These calculated values have been blurred a little, so none is exact

Calculations on the B_Si substitutional defect in the first coordination shell of one C atom in place of a host N atom in β-Si3N4 [P63/m] with approximate HSE06 yield a -1/-2 ionization level above the VBM of 3.49 eV.
Calculations on the Na interstitial in the first coordination shell of substitutional C on the O site in low quartz (SiO2) with approximate HSE06 (remark: C_O–Na_i(+1) is lower with its parts further apart) yield a transition level above valence band (+1/0) of 3.63 eV.
Calculations on a V_Al vacancy next to an extra, interstitial hydrogen atom in α-Al2O3 with approximate HSE06 yield an energy of the -1/-2 transition above the valence band top of 1.38 eV.
Calculations on the C_O-Si_Hf pair in monoclinic HfO2 with approximate HSE06 (remark: C_O–Si_Hf(+6) has rearranged away from the named sites; C_O–Si_Hf(+6) may not be converged) yield a position of the +6/+4 level above the VBM of 2.12 eV.
With approximate HSE06, we obtain for a complex of substitutional Mg on the Zr sublattice and a vacancy on the O site in monoclinic ZrO2 a thermodynamic -1/-2 level above the valence band of 4.62 eV.
With approximate HSE06, we obtain for the nearest-neighbour configuration of Sc on the Ga sublattice and Be substituting for Ga in wurtzite GaN [P63mc] a transition level above valence band (0/-1) of -0.03 eV.
With approximate HSE06, we obtain for the Ge_Si substitutional defect immediately neighbouring one C atom in an interstitial position in 4H-SiC a transition level above valence band (0/-1) of 2.62 eV.
With approximate HSE06, we obtain for Y on Ti's site next to Y on Ti's site in anatase (TiO2) a E(0/-1) − E_VBM of 0.99 eV.
With approximate HSE06, we obtain for tin at a gallium site next to a missing oxygen atom in crystalline InGaZnO4, with Ga and Zn ordered in rows a +3/+1 thermodynamic level (from VBM) of 0.8 eV.
Calculations on substitutional Mo on the In site with a single F atom replacing O as its nearest neighbour in bixbyite In2O3 with approximate HSE06 yield a transition level above valence band (+3/+2) of 1.53 eV.
Calculations on the Ti-on-Hf substitution as a nearest neighbour of one Mg atom in place of a host Hf atom in Hf0.5Zr0.5O2 in hafnia's polar orthorhombic form, with Hf and Zr in alternate (001) planes with approximate HSE06 (remark: the host may rearrange around Mg_Hf–Ti_Hf(+2); the host may rearrange around Mg_Hf–Ti_Hf(+1)) yield a +2/+1 thermodynamic level (from VBM) of 0.22 eV.
Calculations on Hf on La's site next to N on O's site in hexagonal La2O3 [P-3m1] with approximate HSE06 yield a (+3/0) level measured from the valence band maximum of 1.63 eV.
With approximate HSE06, we obtain for the nearest-neighbour pair of substitutional Be on the C site and one Be atom in place of a host C atom in diamond (C) a ε(+1/0) above the valence band maximum of 0.2 eV.
With approximate HSE06, we obtain for the Ga_Cd substitutional defect adjacent to the Te monovacancy in zinc-blende CdTe [F-43m] a ε(+3/+1) above the valence band maximum of 0.46 eV.
With approximate HSE06, we obtain for Fe substituting for Ga paired with Si substituting for Ga in β-Ga2O3 [C2/m] a thermodynamic charge transition level (+1/0) from the valence band of 3.35 eV.
Calculations on a vacancy of Si next to interstitial Li in diamond cubic Si with approximate HSE06 (remark: the atom fills the vacancy) yield a transition level above valence band (-1/-2) of 1.37 eV.
With approximate HSE06, we obtain for Mg on B's site in cubic BN a thermodynamic charge transition level (+1/0) from the valence band of 0.21 eV.
Calculations on one N atom in place of a host Ge atom and Si occupying one Ge site on neighbouring sites in diamond-cubic Ge [Fd-3m] with approximate HSE06 yield a ε(+1/0) above the valence band maximum of 0.24 eV.
With approximate HSE06, we obtain for arsenic substituting for boron in c-BAs a E(+1/0) − E_VBM of 1.28 eV.